Learned estimates of DFT results for real and hypothetical materials.

## Be2TeSe [I-42d], F on Se's site, in the growth that favours it most
ML-r2SCAN with HSE06 band edges results
remark: further charges may be stable
formation energy with Fermi level in mid gap: 2.26 eV

## CuAlSe2 [I-42d, tetragonal], Ni-on-Cu substitution (Ni_Cu), under the most favorable growth conditions for the defect
ML-r2SCAN with HSE06 band edges results
remark: further charges may be stable
formation energy with Fermi level in mid gap: 0.48 eV

## Ga5Sb3Se3 [Pmm2, orthorhombic], Sb-on-Se antisite defect (Sb_Se), under the most favorable growth conditions for the defect
ML-r2SCAN with HSE06 band edges results
remark: further charges may be stable
formation energy with Fermi level in mid gap: 0.45 eV

## C [Fd-3m, cubic], B on a lattice site (B_C)
an ML model of the study of a defect (r2SCAN, against HSE06's band edges) results
remark: further charges may be stable
defect's formation energy in mid-gap, under the growth that favours it: 0.95 eV

## YAlO3 [R32], N on O's site, in the growth that favours it most
ML-r2SCAN with HSE06 band edges results
remark: further charges may be stable
formation energy with Fermi level in mid gap: 1.28 eV

## Li2BeSiS4 [I-42m, tetragonal], missing Be atom (V_Be), under the most favorable growth conditions for the defect
ML-r2SCAN with HSE06 band edges results
remark: further charges may be stable
formation energy with Fermi level in mid gap: 1.03 eV

## Ag2ZnGeS4 [I-42m], Sb on Ge's site
an ML model of the study of a defect (r2SCAN, against HSE06's band edges) results
remark: further charges may be stable
defect's formation energy in mid-gap, under the growth that favours it: 1.02 eV

## GeIrSe [P21], V on Se's site, in the growth that favours it most
ML-r2SCAN with HSE06 band edges results
remark: further charges may be stable
formation energy with Fermi level in mid gap: 2.34 eV